Machine-learning estimates, not calculations

surrogate r2SCAN+rVV10 gives Ca(111) deposited on AgGaSe$_{2}$(101) (remark: this method failed a lab check: work of separation) a work of separation of 2 J m⁻².
surrogate r2SCAN+rVV10 gives TlCl(100) deposited on Ga$_{2}$AsP(100) [zincblende (110)] a work of separation of 0.3 J m⁻².
surrogate r2SCAN+rVV10 predicts that Fm-3m Rh(111) on P21/c MoO2(010) has a work of separation of 2 J m⁻².
surrogate r2SCAN+rVV10 gives Hf$_{3}$Al$_{3}$C$_{5}$(0001) deposited on YSi(010) a work of separation of 2 J m⁻².
surrogate r2SCAN+rVV10 gives LiTl(111) deposited on ScGe(111) a work of separation of 1.3 J m⁻².
surrogate r2SCAN+rVV10 gives BaAl$_{2}$O$_{4}$(0001) deposited on NaI(100) a work of separation of 0.7 J m⁻².
surrogate r2SCAN+rVV10 gives Tc(10$\bar{1}$0) deposited on Ti$_{2}$O$_{3}$(11$\bar{2}$0) a work of separation of 2.6 J m⁻².
surrogate r2SCAN+rVV10 predicts that ScNi$_{2}$(111) deposited on PdGe(101) has a work of separation of 3.3 J m⁻².
surrogate r2SCAN+rVV10 predicts that YSe(100) deposited on TbAs(100) has a work of separation of 1.5 J m⁻².
surrogate r2SCAN+rVV10 gives Pm-3m TiTc(100) on P63/mmc Sc2O2S(0001) (remark: this method failed a lab check: work of separation) a work of separation of 1.9 J m⁻².
surrogate r2SCAN+rVV10 gives Tc(10$\bar{1}$1) deposited on CuAlS$_{2}$(101) (remark: this method failed a lab check: work of separation) a work of separation of 2.3 J m⁻².
surrogate r2SCAN+rVV10 predicts that P21/c Pd7Se2(001) on Pmmn CuTe(001) has a work of separation of 1 J m⁻².